Formula; Space group; System; Theory; E_form [eV]
hexagonal Ag1 Hg2; P63/mmc; neutral Hg vacancy defect, in the mercury-rich limit; ML-DFT (r2SCAN); 0.13
tetragonal N4 Ni1 Zr4; I4/m; neutral Ni vacancy defect, in the nickel-rich limit; ML-DFT (r2SCAN); 0.83
NaNO2; Cm; neutral Na vacancy, Na-rich; ML-DFT (r2SCAN); 4.36
Fe3HfAl2; Pmmm; neutral Fe vacancy, Fe-rich; ML-DFT (r2SCAN); 1.07
β-mercury tetraborate; -; neutral B vacancy defect, in the boron-rich limit; ML-DFT (r2SCAN); 9.71
cubic As3 Au1 Th4; Pm-3m; neutral Au vacancy defect, in the gold-rich limit; ML-r2SCAN+rVV10; 1.91
trigonal Ge3 Se2 Te1; P3m1; neutral Te vacancy defect, in the tellurium-rich limit; ML-r2SCAN+rVV10; 1.67
tetragonal Ir3 Ni1 P4 Y2; P-4m2; neutral P vacancy defect, in the phosphorus-rich limit; ML-DFT (PBEsol); 1.47
zircon-type samarium vanadate; -; neutral vanadium vacancy defect, in the vanadium-rich limit; ML-DFT (r2SCAN); 13.81
monoclinic Ba1 Cu1 Se3 Y1; P21/m; neutral Se vacancy defect, in the selenium-rich limit; ML-r2SCAN+rVV10; 3.68
orthorhombic Ca3 Ge3 Pt2; Cmcm; neutral Pt vacancy defect, in the platinum-rich limit; ML-DFT (PBEsol); 2.44
Sm2SF4; C2/c; neutral S vacancy, S-rich; ML-DFT (r2SCAN); 5.09
cubic Mg1 N4 W3; Pm-3m; neutral W vacancy defect, in the tungsten-rich limit; ML-DFT (r2SCAN); -0.78
orthorhombic N2 O3 Si3; Cmcm; neutral N vacancy defect, in the nitrogen-rich limit; ML-DFT (r2SCAN); 6.22
tetragonal Rh1 Sc1 Zn1; I41/amd; neutral Sc vacancy defect, in the scandium-rich limit; ML-DFT (r2SCAN); 2.98
tetragonal La4 N5 Ti1; I4/mmm; neutral N vacancy defect, in the nitrogen-rich limit; ML-DFT (r2SCAN); 2.68
LiMgAl4Zn6O16; C2221; neutral O vacancy, O-rich; ML-DFT (r2SCAN); 0.09
KPb5AlO12; C2/m; neutral O vacancy, O-rich; ML-DFT (r2SCAN); 1.18
WSe2; R3m; neutral Se vacancy, Se-rich; ML-r2SCAN+rVV10; 3.17
K2La2PaS6; C2/m; neutral S vacancy, S-rich; ML-DFT (r2SCAN); 4.79
triclinic Ga3 La3 Ni8 Si1 Sr1; P1; neutral Si vacancy defect, in the silicon-rich limit; ML-DFT (r2SCAN); 3.17
orthorhombic Ge1 Na1 O4 Tb1; Pnma; neutral O vacancy defect, in the oxygen-rich limit; ML-DFT (r2SCAN); 4.12
monoclinic Mg3 O6 W1; P21/c; neutral Mg vacancy defect, in the magnesium-rich limit; ML-DFT (r2SCAN); 8.56
Sr8Ca2Ag; Immm; neutral Ca vacancy, Ca-rich; ML-DFT (r2SCAN); 0.73
tetragonal Ag1 Al1 Mg2 S4; I-42m; neutral S vacancy defect, in the sulfur-rich limit; ML-DFT (r2SCAN); 3.72
hexagonal Be1 C3 Si2; P63/mmc; neutral Si vacancy defect, in the silicon-rich limit; ML-DFT (r2SCAN); 4.53
monoclinic Nb2 S3; C2/m; neutral Nb vacancy defect, in the niobium-rich limit; ML-r2SCAN+rVV10; 2.74
monoclinic Co1 O6 Os1 Ra1 Sr1; P2; neutral Os vacancy defect, in the osmium-rich limit; ML-r2SCAN+U; 6.94
orthorhombic Cr2 O5 Sr3; Immm; neutral O vacancy defect, in the oxygen-rich limit; ML-DFT (r2SCAN); 5.26
Ag2Cr2VS6; C2/m; neutral S vacancy, S-rich; ML-r2SCAN+rVV10; 2.04
triclinic Li8 Nb1 O6; P-1; neutral O vacancy defect, in the oxygen-rich limit; ML-DFT (r2SCAN); 6.39
rhombohedral Ag4 Al9 Nb2 Ni3; R-3m; neutral Al vacancy defect, in the aluminum-rich limit; ML-DFT (r2SCAN); 1.65